Machine-learning estimates, not calculations

Calculations on Ti3Al(0001) (P63/mmc) grown on WC(10-10) (P-6m2) with ML-estimated r2SCAN+rVV10 yield a work of separation of 5.44 J/m².
With ML-estimated r2SCAN+rVV10, we obtain for AuSn(10-10) (P63/mmc) grown on FePt(101) (P4/mmm) a work of separation of 2.21 J/m².
Calculations on Pm-3m HoTl(110) on C2/c Cu6Sn5(001) with ML-estimated r2SCAN+rVV10 yield a work of separation of 2.27 J/m².
With ML-estimated r2SCAN+rVV10, we obtain for YbIn(110) (Pm-3m) grown on MgF2(110) (P42/mnm) (remark: this method failed a lab check: work of separation) a work of separation of 0.91 J/m².